# Surrogate-model predictions for possibly hypothetical materials (not calculations)

Calculations on the (001) surface of La5Au2 (C2/c) with ML-r2SCAN yield an E_vac − E_F of 2.78 eV. Calculations on the (0001) surface of Mg2O (R-3m) with ML-r2SCAN+rVV10 yield an E_vac − E_F of 4.20 eV. Calculations on the (001) surface plane of LaAg3Pt2 (Cmmm, orthorhombic) with ML-r2SCAN yield an E_vac − E_F of 4.02 eV. With ML-r2SCAN, we obtain for the (10-10) surface plane of Ti3Au4Al2 (P-3m1, trigonal) an E_vac − E_F of 4.37 eV.